Machine-learning estimates, not calculations

Q: What does ML-r²SCAN+rVV10 give for a P-4m2 AlInP2 (100) [zincblende (110)]/R-3m CuInO2 (11-20) junction?
A: The work of separation is 1.38 J/m².

Task: estimate the ML-r²SCAN+rVV10 result for a P4_2/mnm TaO2 (110)/I4/m Nb21S8 (100) junction.
Answer: work of separation 1.76 J/m²

Task: estimate the ML-r²SCAN+rVV10 result for Pnma TiB(210) on P6/mmm AlB2(10-11).
Answer: work of separation 3.66 J/m²

Q: What does ML-r²SCAN+rVV10 give for Pm-3m HfRu(110) on Pm-3m Na3OCl(100) (remark: this method failed a lab check: work of separation)?
A: The work of separation is 1.63 J/m².

Task: estimate the ML-r²SCAN+rVV10 result for an I4/m Nb5Se4 (100)/Fm-3m RbBr (100) junction (remark: this method failed a lab check: work of separation).
Answer: work of separation 0.12 J/m²

Q: What does ML-r²SCAN+rVV10 give for a P6_3/mmc Mo2GaC (0001)/Pm-3n Nb3Ge (110) junction?
A: The work of separation is 4.79 J/m².

Q: What does ML-r²SCAN+rVV10 give for a R-3m PtCoO2 (01-12)/P2_12_12_1 Ag2SiO3 (010) junction (remark: this method failed a lab check: work of separation)?
A: The work of separation is 1.18 J/m².

Task: estimate the ML-r²SCAN+rVV10 result for Fm-3m TaN(100) on R-3m Bi4Se3(0001).
Answer: work of separation 1.24 J/m²

Task: estimate the ML-r²SCAN+rVV10 result for the OsB2 (110) (ruthenium diboride type)–Cu (001) interface (remark: this method has passed no lab check, and failed one on pairs that react).
Answer: work of separation 3.45 J/m²

Task: estimate the ML-r²SCAN+rVV10 result for a Pm-3n Mo3Si (111)/P4/mmm CuAu (001) junction.
Answer: work of separation 3.94 J/m²

Q: What does ML-r²SCAN+rVV10 give for a P-3m1 SiTe2 (0001)/P6/mmm NdGa2 (10-11) junction?
A: The work of separation is 1.29 J/m².

Q: What does ML-r²SCAN+rVV10 give for a R-3m Cs2O (0001)/Pca2_1 ZrO2 (100) junction?
A: The work of separation is 0.48 J/m².

Q: What does ML-r²SCAN+rVV10 give for P63/mmc Ti3Al(20-21) on Pnma IrGe(011)?
A: The work of separation is 3.85 J/m².

Task: estimate the ML-r²SCAN+rVV10 result for a Pm-3m HoTl (111)/Pm-3m PdCu3 (110) junction.
Answer: work of separation 3.07 J/m²

Q: What does ML-r²SCAN+rVV10 give for a Pm-3m VRh3 (100)/Pnma TiB (001) junction?
A: The work of separation is 5.17 J/m².

Task: estimate the ML-r²SCAN+rVV10 result for the Ta-terminated Ta2AlC (0001) (211 MAX type)–Al (111) interface (remark: this method has passed no lab check, and failed one on pairs that react).
Answer: work of separation 3.96 J/m²

Q: What does ML-r²SCAN+rVV10 give for a P-4m2 AlGaAs2 (001) [zincblende (100)]/Pnma CaZrO3 (010) junction?
A: The work of separation is 1.31 J/m².

Q: What does ML-r²SCAN+rVV10 give for Cmcm SrSn(111) on Fm-3m LaBi(100)?
A: The work of separation is 0.86 J/m².

Task: estimate the ML-r²SCAN+rVV10 result for Fd-3m LiZn(100) on F-43m NbRuSb(100) (remark: this method failed a lab check: work of separation).
Answer: work of separation 2.1 J/m²

Task: estimate the ML-r²SCAN+rVV10 result for Pmmn Cu3Sn(001) on P6/mmm NbAu2(10-11).
Answer: work of separation 2.52 J/m²

Q: What does ML-r²SCAN+rVV10 give for a Pm-3m NbIr3 (110)/P4/nmm WO3 (001) junction (remark: this method failed a lab check: work of separation)?
A: The work of separation is 1.53 J/m².

Q: What does ML-r²SCAN+rVV10 give for a Fm-3m PtSn2 (110)/P2_1/c Pd7Se2 (001) junction?
A: The work of separation is 2.07 J/m².

Q: What does ML-r²SCAN+rVV10 give for an I4/mcm Ta2Ni (211)/Pm-3m MgAu (110) junction?
A: The work of separation is 3 J/m².

Task: estimate the ML-r²SCAN+rVV10 result for I41/amd Sn(110) on F-43m SiC(111)B (remark: this method failed a lab check: work of separation).
Answer: work of separation 2.22 J/m²